Formula; Space group; Case; Functional; Remark; Result
1L WSSe (S side down)/Nb2CS2 interface; -; -; ML-r2SCAN+rVV10; -; unrelaxed work of adhesion 0.3 J/m2
ScAg5Mn2; C2/m; -; ML-r2SCAN; -; formation energy from the elements -0.1 eV per atom
La3AgSnSe7; P63, #173; -; ML-r2SCAN+rVV10; -; K0 54 GPa
BaCuTe2; P4/nmm, #129; (112) facet; ML-r2SCAN; -; electron work function 4.4 eV
Ge/In0.1875Al0.75Ga0.0625As0.8125Sb0.1875 on MgS(001); -; -; ML-HSE06 + spin-orbit coupling; this method failed a lab check; valence-band offset (Ge minus In0.1875Al0.75Ga0.0625As0.8125Sb0.1875) 0.5 eV
MgV4AlC2; P-6m2; neutral C vacancy, C-rich; ML-r2SCAN; -; defect formation enthalpy ΔHf 2.6 eV
ZnGaInAs2Se; P3m1, #156; (11-20) facet; ML-r2SCAN; -; surface energy per unit area 0.5 J/m2
Ca4TlN; Cmcm, #63; -; ML-r2SCAN, quasi-harmonic to first order; -; r2SCAN-calculated average linear thermal expansivity at T = 300 K 15 10⁻⁶/K
Ga0.875In0.125As/Ga0.1875In0.8125As, pseudomorphic on Al0.5Ga0.5Sb(001); -; -; ML-HSE06 + spin-orbit coupling; this method failed a lab check; valence-band offset (In0.125Ga0.875As minus In0.8125Ga0.1875As) 0.2 eV
crystalline MoZn electrode on amorphous HfSiO4; -; -; ML-r2SCAN; "a learned potential made the glass; this method failed a lab check"; effective work function (EWF) 4.3 eV
Cs2MnVS4; Pc, #7; -; ML-r2SCAN+rVV10; -; formation energy from the elements -1.3 eV per atom
Pnma SrNbO3(100) on Fd-3m Ge(111); -; -; ML-r2SCAN+rVV10; this method failed a lab check; work of interfacial separation 1.8 J/m2
GaSb0.1875P0.8125/GaSb0.6875As0.3125, pseudomorphic on In0.275Al0.725As(110); -; -; ML-HSE06 + spin-orbit coupling; this method failed a lab check; conduction-band offset (GaAs0.3125Sb0.6875 minus GaP0.8125Sb0.1875) 0.1 eV
Cs3Rb3Ta2S8; P2/c; Cs migration by the vacancy mechanism, charge: 1, path: the easiest; ML-HSE06 on a learned potential's paths; -; Em 0.4 eV
Ir3S8; R-3, #148; -; ML-r2SCAN; -; formation energy from the elements -0.4 eV per atom
Ni(111)/VN(001); -; -; ML-r2SCAN+rVV10; this method failed a lab check; work of separation (WoS) 2.6 J/m2
Ni6H3IrRu3Pt; I4/mmm, #139; -; ML-r2SCAN; -; formation energy from the elements 0.1 eV per atom
bilayer SrHBr; -; -; ML-r2SCAN+rVV10; this method failed a lab check; interlayer separation energy 0.32 J/m2
GaInU2O8; Pnnm; -; ML-r2SCAN+U; without LO-TO splitting; highest phonon wavenumber at q = 0 (without LO–TO splitting) 797 cm^-1
La3MgCo8; R3m, #160; (01-12) facet; an ML model of the study of adsorption in HSE06 (starting from r2SCAN+rVV10's structures); -; HSE06 adsorption energy of CO -2.6 eV
Na2Cr5Cu2S11; P-3m1, #164; -; ML-r2SCAN; -; estimated electronic band gap 0.0 eV
β-W; -; dilute-limit Mo incorporation; ML-r2SCAN; -; solution energy relative to the elemental solute 0.0 eV
BP; F-43m, #216; N-on-P substitution; ML-r2SCAN with HSE06 band edges; further charges may be stable; (0/-) charge transition level above the VBM 2.1 eV
Cs2K2RuO4; P1, #1; -; ML-r2SCAN; -; formation energy from the elements -1.4 eV per atom